Estimates, from a fitted model

Columns: ML-estimated energy gap [eV]; ML-estimated volume modulus [GPa]
BrCCl3: 4.70 7.4
BaOs4P12: 0.43 180
Y4Ge2S3O7: 3.28 110
triclinic V0.6Nb0.4SbF10 [#2]: 4.43 12
RbSrCBrO3: 5.80 38
tetragonal SnTe2 [#122]: 0.35 20
Ba2AlRhS5: 1.83 46
Ge0.1Hg0.96Se0.9S0.04: 0.79 50
Eu2CuSi2O7: 2.55 110
monoclinic CdSi4S8 [#15]: 3.30 30
Al2Co3Ge6O18: 3.61 140
Nd6Cu3S10I: 2.19 65
Cu2HgPd0.05S4Sn0.95: 0.92 68
Pb0.95Sn0.05S: 0.43 52
Ga0.95AgSn0.05O2 [R-3m]: 2.89 160
FeCBr2O: 2.85 15
FeSi0.4Ge0.6: 0.16 160
Ge0.81Sn0.19: 0.44 70
Mg3Te2MoO10: 4.14 54
ZnIn2SiO6: 4.01 150
Sr0.9Ba0.1SiCdS4: 3.56 43
PtI2: 1.66 22
CeNbS4: 1.39 71
Bi3S1.98Se0.02NO11: 3.61 59
KTaMoSe6: 1.27 19
Rb2MoSe4: 1.77 14
Ga8S3.8Te11.2: 1.34 31
Sm2W2O7: 0.37 170
ZnIn2OSe3: 1.86 43
AuLuO3: 2.48 150
Li0.5GePb1.67Ba0.08S4: 2.08 34
Ba0.7Sr0.3Al4S7: 3.97 39